- Sr8La8Cu8Ge21Pt3 (Fmmm): ML-r²SCAN rms Fermi velocity 3.7 ×10⁵ m/s
- Y2AlCdCu2Ga2 (P-4m2): ML-r²SCAN rms Fermi velocity 7.6 ×10⁵ m/s
- Ba2Pt2Si (C2/c): ML-r²SCAN rms Fermi velocity 3.5 ×10⁵ m/s
- La2IrGd3 (P63/mmc): ML-r²SCAN rms Fermi velocity 2.4 ×10⁵ m/s